Properties predicted by machine learning:

UMg₂Rb₃S₆ in C2/m, no. 12, (10-1) facet, from the bulk band edges; ML-DFT (r2SCAN); valence band maximum below the vacuum level: 4.06 eV